Estimated by a model fitted to DFT

formula  functional  remark  ideal work of separation [J/m²]
LaGaO3(001) with a LaH2(110) overlayer  estimated r²SCAN+rVV10  this method failed a lab check: work of separation  1.4